compound & symmetry & case & functional & result \\
\hline
Sc$_3$Pt$_2$Si$_3$ & Cmcm & - & ML-r2SCAN & imaginary part of the interband dielectric function at 1.25 eV 23.3 \\
Co$_9$CuGa$_2$ & P4/mmm & - & ML-r2SCAN & Fermi-level spin polarization -52 % \\
Hf$_7$AsO$_{16}$ & P1 & - & ML-r2SCAN & hole effective mass along c 7.4 mₑ \\
Zn$_{26}$SnTe$_{27}$ & P3m1 & - & ML-r2SCAN+rVV10 shifted to the HSE06 gap & ordinary index n$_o$ at 589 nm (E ⊥ c) 3.07 \\
HfTi$_2$Ni$_2$ & I4/mmm & - & ML-r2SCAN & single-crystal elastic constant C12 132 GPa \\
Pu3Cr3Si2Br6 & I4132 & - & ML-r2SCAN+rVV10 & total density of states (TDOS) at E$_F$ 0.402 per eV per atom \\
Hf$_5$Zr$_3$Sc$_5$C$_{10}$ & P$\bar{6}$2m & - & ML-r2SCAN & cohesive energy 7.20 eV per atom \\
SmIr$_3$Si$_2$ & P6/mmm & - & ML-r2SCAN & reflectance at 450 nm 49.0 % \\
CaCu$_2$(BO$_3$)$_2$(0 0 1) surface & I$\bar{4}$2m & from the bulk band edges & ML-r2SCAN & E$_{vac}$ − E$_{CBM}$ 2.10 eV \\
Nb$_5$Al$_2$CrIr$_8$ & Cmmm & - & ML-r2SCAN & mass per unit volume 14.5 g cm⁻³ \\
Sr$_3$Zr$_4$NiO$_{12}$ & R3m & - & ML-r2SCAN+U & mean-field ordering temperature 8.8 K \\
K$_{14}$MnCdSe$_4$S$_9$ & R$\bar{3}$ & - & ML-r2SCAN+rVV10 shifted to the HSE06 gap & predicted offset of the absorption onset above the band gap 0.195 eV \\
CaCd$_3$Mn$_4$O$_{12}$ & Im$\bar{3}$ & at 300 K & ML-r2SCAN+U & median mean free path of heat-carrying phonons 33.2 nm \\
LiCu$_2$F$_5$ & C2/c & - & ML-r2SCAN & density of states effective mass of holes 13.9 mₑ \\
Ca$_2$Nd$_3$In$_2$Bi$_9$ & P3m1 & - & ML-r2SCAN+rVV10 & reflectance at 633 nm 52.4 % \\
Y$_2$Au$_6$Si & Fm$\bar{3}$m & - & ML-r2SCAN & total density of states (TDOS) at E$_F$ 0.367 per eV per atom \\